{"compound": "Sb12FeO20", "space_group": "P42mc", "method": "ML-r2SCAN+U", "m*_DOS (electrons) [m_e]": 1.01}